Estimated by a model fitted to DFT

{"formula": "P63/mmc Tc(10-10) on Pbam Ru5Si3(110)", "xc": "ML-r²SCAN+rVV10", "interfacial work of separation [J/m^2]": 4.76}